Rough figures, taken from calculations and perturbed at random.

In approximate r2SCAN+rVV10, the work of separation associated with hexagonal SrCuAs(10-10) with a tetragonal Hf3Te2(001) overlayer (remark: this method failed a lab check: work of separation) is about 0.07 J/m².
Based on approximate DFT (r2SCAN), the free energy of segregation to grain boundaries for cobalt in platinum at 850 K is estimated at about 0.02 eV.
For the shift of the electron barrier for B replacing Ge in layer 1 at an amorphous Ti0.50(Si,Ge)0.50 contact to Si0.5Ge0.5 (sample 4, site 2, nearest neighbours: 2 Ti, 2 Ge, 2 Si), the approximate r2SCAN (VASP, relaxed) value is -0.03 eV.
In the case of a defect pair of S substituting for C and a C interstitial in 4H-SiC (remark: S_C–C_i(0) has rearranged away from the named sites), the binding energy (positive if they attract) (between neutral defects) from approximate hybrid DFT (HSE06) is 3.44 eV.
For Ca migration by the vacancy mechanism in Al2O3 (C2/m, θ-phase, on Al's site, paired with a vacancy of Al, charge -4) (remark: r2SCAN's barrier changed by +0.33 eV from the smaller supercell to the larger, so it may not be converged in the cell's size), the approximate DFT (r2SCAN) upper bound on the migration barrier (within the (0 0 1) plane) is about 3.02 eV.
This section concerns Pd hopping between interstitial positions in SnO (P4/nmm, tetragonal, q=0), whose migration barrier (within the (0 0 1) plane) in approximate hybrid DFT (HSE06) is about 1.00 eV.
Checked the approximate hybrid DFT (HSE06) transition level above valence band (+1/0) for a defect pair of B substituting for Si and a C antisite on the Si site in 3C-SiC and got 0.57 eV.
Density functional theory with approximate hybrid DFT (HSE06) puts the migration barrier (at least along [1 0 0]) for migration of the Cl_S–V_S pair in WS2 (P63/mmc, bulk 2H, q=+1) (remark: At the highest saddle the closed shell isn't the lowest electronic state) at about 3.03 eV.
